Formula	Symmetry	Method	Effective hole mass [m_0]
RbNbSi2O7	P4bm	ML-DFT-r2SCAN	2.51
CdZnAsP	P212121	ML-r2SCAN+rVV10	0.41
CuH15C6N14O3	Imm2	ML-r2SCAN+rVV10	13.7
K3Cu3P2	R-3m	ML-DFT-r2SCAN	1.36
MgBr2·2H2O	C2/m	ML-r2SCAN+rVV10	1.67
C19H13ClN2	P21/c	ML-r2SCAN+rVV10	6.9
Sn9Ge3As8Se12	P-1	ML-r2SCAN+rVV10	0.76
Ba3BiSb	P21/c	ML-r2SCAN+rVV10	1.82